{"formula": "amorphous 49.6Al₂O₃-26.8SiO₂-7.9Ta₂O₅-15.7HfO₂ (mol%)", "xc": "ML-r²SCAN with HSE06's shift", "remark": "a learned potential made the glass; this method failed a lab check", "estimated band gap energy by the Tauc method [eV]": 5.36}
{"formula": "MgB₂(10-10) [P6/mmm]/Al₂O₃(0001) [R-3c]", "xc": "ML-r²SCAN+rVV10", "remark": "this method failed a lab check", "interfacial work of separation [J m⁻²]": 2.11}
{"formula": "Tc₄TeOs₃Cl₄", "sg": "P1", "case": "temperature: 300", "xc": "ML-r²SCAN+rVV10", "r2SCAN-BTE orientationally averaged lattice thermal conductivity at room temperature in the isotopically pure limit [W/m·K]": 4.3}
{"formula": "Ca3GeO", "sg": "Pm-3m", "case": "(211) surface", "xc": "ML-PBEsol", "surface energy per unit area [J m⁻²]": 1.07}